Crystal	Functional	Remark	Predicted Tauc band gap [eV]
Si0.47Ba0.41Al0.12O0.75N0.52 glass	ML-r2SCAN with HSE06's shift	a learned potential made the glass; this method failed a lab check	3.91